Surrogate-model predictions

| Compound | Functional | Remark | Result |
|---|---|---|---|
| P-42_1c Pd4Se(100)/P-6m2 WN(0001) | ML-predicted r²SCAN+rVV10 | - | interface separation energy 4.98 J/m² |
| Ag(111) coating on ZnO(11−20) (wurtzite structure) | ML-predicted r²SCAN+rVV10 | this method failed a lab check: a work of adhesion's change between two substrates | work of interfacial separation per unit area 1.02 J/m² |
| In(101) coating on Ga-terminated Ti2GaC(0001) (211 MAX structure) | ML-predicted r²SCAN+rVV10 | this method has passed no lab check, and failed one on pairs that react | work of interfacial separation per unit area 1.49 J/m² |
| Fm-3m Th(111) on Pnma MoGe2(001) | ML-predicted r²SCAN+rVV10 | - | interface separation energy 3.64 J/m² |
| Pmc2_1 AlInN2(100) [wurtzite (11-20)]/I4/mmm Sr3Ti2O7(001) | ML-predicted r²SCAN+rVV10 | - | interface separation energy 2.41 J/m² |
| Pm-3m Cu3Au(111)/Fm-3m Rh(100) | ML-predicted r²SCAN+rVV10 | - | interface separation energy 3.84 J/m² |
| Pm-3m SrTl(110) on P63/mmc Tb(0001) | ML-predicted r²SCAN+rVV10 | - | interface separation energy 1.62 J/m² |
| Pnma Sb2S3(100)/Pnma LaGaO3(001) | ML-predicted r²SCAN+rVV10 | - | interface separation energy 0.39 J/m² |
| Pm-3m NdB6(111)/R-3 CaPdF6(11-20) | ML-predicted r²SCAN+rVV10 | this method failed a lab check: work of separation | interface separation energy 2.69 J/m² |
| Fm-3m MnS(100) on P4/nmm CaHCl(001) | ML-predicted r²SCAN+rVV10 | - | interface separation energy 0.62 J/m² |
| P4/mmm PdHg(101)/I4_1/amd Mo2N(001) | ML-predicted r²SCAN+rVV10 | - | interface separation energy 2.54 J/m² |
| Fm-3m PaN(111)/P-4m2 AlInAs2(100) [zincblende (110)] | ML-predicted r²SCAN+rVV10 | this method failed a lab check: work of separation | interface separation energy 2.3 J/m² |
| Pnma Ru2Si(010)/Ia-3 Ho2O3(110) | ML-predicted r²SCAN+rVV10 | this method failed a lab check: work of separation | interface separation energy 1.62 J/m² |
| P-4m2 InGaP2(112) [zincblende (110)] on I-42d CuBSe2(101) | ML-predicted r²SCAN+rVV10 | - | interface separation energy 1.05 J/m² |
| Pca2_1 HfO2(110)/P3_121 AlAsO4(01-12) | ML-predicted r²SCAN+rVV10 | - | interface separation energy 1.74 J/m² |
| F-43m InSb(111)A on P-3c1 Mg4Ta2O9(0001) | ML-predicted r²SCAN+rVV10 | - | interface separation energy 0.59 J/m² |
| I4/mmm Ba2ZnN2(101) on Fm-3m ThO2(111) | ML-predicted r²SCAN+rVV10 | - | interface separation energy 0.36 J/m² |
| Fm-3m HoTe(100)/Pnma Nb2C(201) | ML-predicted r²SCAN+rVV10 | - | interface separation energy 2.13 J/m² |
| Rh(111) coating on Si-terminated Ti3SiC2(0001) (312 MAX structure) | ML-predicted r²SCAN+rVV10 | this method has passed no lab check, and failed one on pairs that react | work of interfacial separation per unit area 5.24 J/m² |
| CuPd(110) coating on PtSi(111) (MnP structure) | ML-predicted r²SCAN+rVV10 | this method has passed no lab check, and failed one on pairs that react | work of interfacial separation per unit area 3.18 J/m² |
| P-3m1 NiTe2(0001) on P63/mmc NiAs(10-11) | ML-predicted r²SCAN+rVV10 | - | interface separation energy 1.27 J/m² |
| I4_1md NbP(101)/F-43m ZnTe(110) | ML-predicted r²SCAN+rVV10 | this method failed a lab check: work of separation | interface separation energy 1.42 J/m² |
| P6_3/m Ti3Se4(10-10)/P4/nmm NdOCl(001) | ML-predicted r²SCAN+rVV10 | this method failed a lab check: work of separation | interface separation energy 0.53 J/m² |
| P42/mnm SnO2(101) on Pnma InSbS3(001) | ML-predicted r²SCAN+rVV10 | - | interface separation energy 0.68 J/m² |